Estimated by a model fitted to DFT

According to ML-predicted DFT-HSE06, the carbon–sodium complex (C_La–Naᵢ) in hexagonal lanthana has a binding energy Eb for (C_La-Naᵢ)⁺⁵ formed from C_La⁺⁴ + Naᵢ⁺¹ (positive = bound) of 0.21 eV.

At the ML-predicted DFT-HSE06 level, Coᵢ migration in zinc(II) oxide (q = +3) shows a migration barrier of 1.32 eV.

According to surrogate DFT-HSE06, the carbon–calcium complex (C_O–Ca_In) in cubic indium(III) oxide (remark: shallow levels aren't counted) has a trap level Et − Ev (+1/+3) of 2.58 eV.

At the ML-DFT-HSE06 level, the aluminum–tantalum complex (Al_Zr–Ta_Zr) in m-zirconium dioxide shows a binding energy Eb for Fermi level at the host's own trapped hole's level (positive = bound) of 0 eV.

At the ML-DFT-HSE06 level, the selenium–fluorine complex (Se_O–Fᵢ) in HZO [Pc] (an ordered alloy) (remark: shallow levels aren't counted) shows a trap level Et − Ev (−3/−1) of 5.5 eV.

According to ML-predicted DFT-HSE06, B on Hf's site next to a vacancy of Hf in HfO2 [Pca21] (remark: shallow levels aren't counted) has a trap level Et − Ev (−1/0) of 1.35 eV.

According to ML-DFT-HSE06, the hafnium–nitrogen complex (Hf_Si–Nᵢ) in zircon-type ZrSiO₄ (remark: shallow levels aren't counted) has a trap level Et − Ev (−1/0) of 2.98 eV.

At the surrogate DFT-HSE06 level, the arsenic–fluorine complex (As_N–F_N) in gallium(III) nitride (remark: shallow levels aren't counted) shows a trap level Et − Ev (0/+2) of 2.37 eV.

At the ML-DFT-HSE06 level, the arsenic–scandium complex (As_O–Scᵢ) in bixbyite scandia (remark: shallow levels aren't counted) shows a trap level Et − Ev (−1/0) of 5.61 eV.

According to ML-estimated DFT-HSE06, the niobium–phosphorus complex (Nb_Ga–P_Ga) in beta-gallium(III) oxide (remark: shallow levels aren't counted) has a trap level Et − Ev (+2/+3) of 2.93 eV.

At the ML-estimated DFT-HSE06 level, O on S's site next to Sn on W's site in 2H-WS2 [P63/mmc] shows a binding energy Eb for (O_S-Sn_W)⁰ formed from O_S⁰ + Sn_W⁰ (positive = bound) of 0.25 eV.

According to ML-DFT-HSE06, the silver–hydrogen complex (Ag_Ge–Hᵢ) in zinc-blende SiGe (an ordered alloy) has a binding energy Eb for (Ag_Ge-Hᵢ)⁺¹ formed from Ag_Ge⁰ + Hᵢ⁺¹ (positive = bound) of 0.71 eV.